- DyVO4 in I41/amd: ML-DFT-r2SCAN ε_∞ 4.00
- HfSnSi2O7 in C2, no. 5: ML-DFT-HSE06 ε_∞ 3.74